Provenance: each value below was estimated by a machine-learned model emulating the named method, and none was calculated or measured. Some random noise has been added.

[surrogate r2SCAN+rVV10] The impurity-modified work of separation for the Cu(001)/Ta3N5(110) junction incorporating 2/3 ML of C (remark: this method failed its lab check) is about 0.3 J/m2.
Modelling O_Te-Scᵢ in cubic zinc telluride with surrogate DFT-HSE06, one finds that the pair binding energy (neutral pair from neutral constituents, positive if bound) is 1.0 eV.
In this work, the work of separation (relaxed separated slabs minus the joined interface, per unit area, with the impurity on its preferred side) for a film of In(101) on VB(111) with Ti at a coverage of 0.44 ML at the interface (remark: not checked against measurements) at the surrogate DFT-r2SCAN level is about 2.23 J/m2.
Question: For an interface between HfNi2Si2 and Si(111) containing substitutional Mg (remark: an idealized interface), what is the interface segregation energy (lowest-energy interface site minus semiconductor bulk site) in surrogate DFT-r2SCAN? Answer: -2.33 eV.
With the surrogate r2SCAN+rVV10 functional, the interfacial work of separation (both surfaces relaxed, impurity retained by the one that binds it more strongly) for the interface between Bi(0001) and RuB2(110) containing N at 7.6 atoms per nm² (remark: this method has passed no lab check, and failed one on pairs that react) works out to 0.5 J/m2.
Using surrogate DFT-HSE06, we find that the binding energy (positive if they attract) (between neutral defects) for S on Si's site next to interstitial N in zinc-blende SiGe (F-43m, an ordered alloy) is 1.3 eV.
The surrogate DFT-HSE06 result for the pairing energy (energy cost of separating the pair) for neutral defects of the (C_As–Ba_Ga) defect complex in cubic gallium arsenide is 0.62 eV.
For an interface between Ga and Si(111) containing a single B atom replacing Si (remark: an idealized interface), we find the surrogate DFT-r2SCAN interface segregation energy (lowest-energy interface site minus semiconductor bulk site) to be -0.8 eV.
Q: What is the surrogate DFT-r2SCAN segregation energy (minimum dopant energy over interface sites minus its energy within the semiconductor) for an interstitial Hf atom at an interface site in the CuS2/Si(001) stack (remark: an idealized interface)? A: about -4.16 eV.
System: the Au_i defect in the interfacial region of HfMo2/Si(110) (remark: an idealized interface); functional: surrogate DFT-r2SCAN; interface segregation energy (referenced to the dopant inside the semiconductor, negative if the best interface site attracts it): about -3.6 eV.
Applied to the K(110)/MgO(110) interface after the addition of Cl at a coverage of 2.17 ML (remark: not checked against measurements), surrogate DFT-r2SCAN gives the work of separation as 0.17 J/m2.
Our surrogate DFT-r2SCAN estimate of the film-substrate work of separation (including relaxation, with the impurity remaining on the surface where it is more stable) for Ag(001) on C49-type TiSi2(111) with F at an areal density of 12.6 nm^-2 where the two meet (remark: not checked against measurements) is 0.4 J/m2.
Note that the surrogate DFT-r2SCAN interfacial dopant segregation energy for a single Cl interstitial at the interface of ErS on SiGe(110) (remark: an idealized interface) is -4.7 eV.
Surrogate DFT-r2SCAN | Zr0.7La0.3O1.85 on Si(001) with one P atom in place of a host Si atom at the interface (remark: an idealized interface; a learned potential made the glass) | dopant segregation energy (best interface site relative to the semiconductor interior, negative if the interface is preferred) | about -0.5 eV
Property: pairing energy (neutral pair from neutral constituents, positive = bound); system: the (P_O + Na_Ga) complex in beta-gallia (C2/m); surrogate DFT-HSE06 value: 1.98 eV.
With exchange and correlation described by surrogate DFT-r2SCAN, the relaxed interfacial work of separation for the Sr(111)/W-terminated WC(0001) interface with B at 7.7 atoms per nm² (remark: not checked against measurements) is 2.16 J/m2.
Estimated interface segregation energy for the Ru_i defect at the interface between ZrRh3 and Si(001) (remark: an idealized interface) (surrogate DFT-r2SCAN): -2.85 eV.
